All results below come from a machine-learned surrogate that estimates what the named method would give; none is a calculation or measurement. Some random noise has been added.

This section concerns a single vanadium interstitial located at the Si (100)/Mg boundary (remark: an idealized interface), whose interface segregation energy in estimated r²SCAN is about -1.5 eV.
Method: estimated HSE; property: association energy for neutral pair from neutral constituents (positive = bound); structure: W replacing Ti complexed with interstitial Au in rutile titanium dioxide; value: 0.00 eV.
The table lists the estimated HSE binding energy E_b (neutral pair from neutral constituents, energy cost of separating the pair) for O on C's site next to interstitial Sc in C (Fd-3m) as about 6.83 eV.
Applied to the complex formed when an extra Cu atom between lattice sites joins a complex of one vacancy and one N on adjoining lattice sites in diamond-cubic Ge (Fd-3m) (remark: all defects neutral), estimated HSE gives the interstitial trapping energy as 2.96 eV.
The value we adopt for the estimated r²SCAN+rVV10 relaxed separation energy per unit area of Pb (111) on MgF2 (110) (rutile type) with an amount of O equivalent to 0.57 ML trapped beneath the film (remark: this method failed a lab check: a work of adhesion's change between two substrates) is 0.9 J/m2.
We consider Bi (0001) on TiSi2 (010) (C49 structure) with C impurities at 1.1e15 cm⁻² where the two meet (remark: this method has passed no lab check, and failed one on pairs that react), for which the estimated r²SCAN+rVV10 work of separation (relaxed, with the impurity staying on whichever surface gives the lower energy) is 0.4 J/m2.
For the relaxed interfacial work of separation of an overlayer of Re (0001) on Hf-ended SrHfO3 (010) (orthorhombic perovskite type) with 11.0 S atoms per square nanometre at the buried interface (remark: not checked against measurements), estimated r²SCAN yields 0.3 J/m2.
Estimated impurity-modified work of separation for a film of W (110) on Si-ended Ti3SiC2 (0001) (312 MAX type) with 6.2e14 atoms/cm² of H at the interface (remark: this method has passed no lab check, and failed one on pairs that react) (estimated r²SCAN+rVV10): 3.38 J/m2.
If estimated r²SCAN is used for interstitial Pd at the interface of HfGe (FeB type) on Ge (110) (remark: an idealized interface), the resulting minimum segregation energy (interface minus semiconductor interior, at the most favourable site) is -1.5 eV.
For Nb (110) deposited over H at a coverage of 1/3 ML on Pb-ended PbTiO3 (100) (tetragonal perovskite type) (remark: this method failed a lab check: a work of adhesion's change between two substrates), we find the estimated r²SCAN+rVV10 work of separation to be about 1.10 J/m2.
The estimated r²SCAN value of the segregation energy (final minus initial energy as the dopant leaves the semiconductor interior for the best interface site) for a substitutional Se atom where Nb (bcc) meets Ge (111) (remark: an idealized interface) is -2.9 eV.
The estimated r²SCAN relaxed separation work for the AgMg (110)/MoB (112) (α-MoB type) interface with 1 ML of H (remark: not checked against measurements) is 1.3 J/m2.
The estimated HSE value of the binding energy for neutral defects (energy released on pairing) for a vacancy of O next to Ni on Sn's site in rutile SnO2 (P42/mnm) is 2.65 eV.
The estimated r²SCAN+rVV10 prediction for the interfacial work of separation of Ag (111) on IrO2 (110) (rutile type) with C at an areal density of 12.9 nm^-2 between them (remark: this method has passed no lab check, and failed one on pairs that react) is about 0.9 J/m2.
The segregation energy per dopant atom for one Li atom in an interstitial position at the SiGe (100) face beneath a layer of ZrGe (remark: an idealized interface), according to estimated r²SCAN, is about -0.9 eV.
Within estimated r²SCAN, the best-site segregation energy (interface minus semiconductor interior) for the Sb_Si substitutional defect at the buried interface of Al-covered Si (111) (remark: an idealized interface) comes to -1.01 eV.
Checked the estimated HSE E_bind (neutral pair from neutral constituents, positive = bound) for the Hf_i-O_Ge associate in zinc-blende SiGe (modeled as an ordered alloy) and got about 3.02 eV.
When an extra Zn atom on the monolayer immediately neighbouring C substituting for W in single-layer WSe2 (remark: all defects neutral) is treated with estimated HSE, the defect-defect binding energy is 3.8 eV.
